La4AsSe3 (space group Cmmm) was studied in ML-r2SCAN+rVV10, where its plasma frequency equals 4.06 eV.